| compound | space group | system | method | remark | result |
|---|---|---|---|---|---|
| amorphous Ag18Se57S25 | - | - | ML-r²SCAN+rVV10 | a learned potential made the glass | formation energy 0.10 eV/atom |
| trigonal SiO₂ (101̄0) with a cubic LuMg (111) overlayer | - | - | ML-r²SCAN+rVV10 | this method failed a lab check | work of separation 3.54 J/m² |
| Pd3In2 | P-3m1 | Pd and In on each other's sites, charge: 0 | ML-r2SCAN meta-GGA | - | energy to exchange two nearby atoms 1.49 eV |
| Ni3Ga on amorphous Al2O3 | - | - | ML-r2SCAN meta-GGA | a learned potential made the glass | unrelaxed work of separation 1.14 J/m² |